- triclinic C24H22Ni2I2Cl4 [P-1, #2]: ML-HSE06 predicted energy gap including spin-orbit interaction 3.25 eV
- rhombohedral Ni2InTaO6 (nickel indium tantalum oxide) [R3, #146]: ML-r2SCAN+U predicted energy gap including spin-orbit interaction 3.54 eV
- orthorhombic MgTe2O5 [Pnma, #62]: ML-HSE06 predicted energy gap including spin-orbit interaction 3.55 eV
- cubic intermetallic PdCuBi [F-43m, #216]: ML-r²SCAN predicted energy gap including spin-orbit interaction 0.00 eV
- Rb3SrMg3GeAsP4 [Cm]: ML-HSE06 predicted energy gap including spin-orbit interaction 0.98 eV
- monoclinic Hf3PTe2 [C2/c, #15]: ML-HSE06 predicted energy gap including spin-orbit interaction 0.00 eV
- monoclinic C10Cl16O4F3 [P21, #4]: ML-HSE06 predicted energy gap including spin-orbit interaction 4.20 eV
- MnSiNiO5 [Cm]: ML-HSE06 predicted energy gap including spin-orbit interaction 2.39 eV
- monoclinic RhAsS4 [C2/m, #12]: ML-r2SCAN+rVV10 predicted energy gap including spin-orbit interaction 0.73 eV
- trigonal Rb3Sb2Cl9 [P-3m1, #164]: ML-r2SCAN+rVV10 predicted energy gap including spin-orbit interaction 2.21 eV
- CaAgSb [P-62m]: ML-HSE06 predicted energy gap including spin-orbit interaction 0.04 eV
- trigonal VCr3FeAgO12 [P3m1, #156]: ML-r2SCAN+U predicted energy gap including spin-orbit interaction 0.82 eV
- monoclinic Y5GeS5 [C2/m, #12]: ML-r2SCAN+rVV10 predicted energy gap including spin-orbit interaction 0.00 eV
- monoclinic In6Po7 [P21/m, #11]: ML-HSE06 predicted energy gap including spin-orbit interaction 0.00 eV
- orthorhombic AgRhTiO4 (silver rhodium titanium oxide) [Imma, #74]: ML-HSE06 predicted energy gap including spin-orbit interaction 2.32 eV
- Hf3Ti2Sb3 [P4/m]: ML-r²SCAN predicted energy gap including spin-orbit interaction 0.00 eV